Surrogate-model predictions for real and hypothetical materials (not simulated directly).

Within an ML model of the study of a defect (r2SCAN, against HSE06's band edges), chromium incorporated on the tin sublattice in orthorhombic Sn₇GeO₁₆ [#71] (remark: further charges may be stable) is found to have a defect formation energy (DFE) with E_F at the center of the band gap, under defect-favoring growth conditions of 0.68 eV.

Se on Sc's site in Sc2Se3 [R-3m] (in the growth that favours it most) was studied in ML-r2SCAN+rVV10 with HSE06 band edges (remark: further charges may be stable), where its defect formation enthalpy with the Fermi energy at midgap equals 1.69 eV.

Iodine incorporated on the tellurium sublattice in B3 BeTe was studied in an ML model of the study of a defect (r2SCAN, against HSE06's band edges) (remark: further charges may be stable), where its defect formation energy (DFE) with E_F at the center of the band gap, under defect-favoring growth conditions equals 1.34 eV.

Within ML-r2SCAN+rVV10 with HSE06 band edges, an yttrium vacancy in rhombohedral Y₂Te₃ [#166] (defect formation energy minimized over growth conditions) (remark: further charges may be stable) is found to have a defect formation enthalpy with the Fermi energy at midgap of 1.61 eV.

Te on Sb's site in ZnSb [Pbca] (in the growth that favours it most) was studied in ML-r2SCAN with HSE06 band edges (remark: further charges may be stable), where its defect formation enthalpy with the Fermi energy at midgap equals 1.04 eV.

Within ML-r2SCAN with HSE06 band edges, interstitial H in Ag2SiSe3 [P21/c] (in the growth that favours it most) (remark: further charges may be stable) is found to have a defect formation enthalpy with the Fermi energy at midgap of 1.44 eV.

Carbon incorporated on the indium sublattice in cubic ZrAuIn [#216] (defect formation energy minimized over growth conditions) was studied in ML-r2SCAN with HSE06 band edges (remark: further charges may be stable), where its defect formation enthalpy with the Fermi energy at midgap equals 5.75 eV.

Within an ML model of the study of a defect (r2SCAN, against HSE06's band edges), Cl on O's site in BaGeSi3O9 [P-6c2] (remark: further charges may be stable) is found to have a defect formation energy (DFE) with E_F at the center of the band gap, under defect-favoring growth conditions of 2.38 eV.